- Nb₄AlFe₅ (#123): ML-r²SCAN bare plasma frequency ω_pl 3.40 eV
- Mg₂ScSn (#11): ML-r²SCAN bare plasma frequency ω_pl 3.22 eV
- Ba₂Cu₃PdGe₄ (#115): ML-r²SCAN bare plasma frequency ω_pl 4.61 eV
- Sb₂AsTe₂ (#12): ML-r²SCAN bare plasma frequency ω_pl 1.20 eV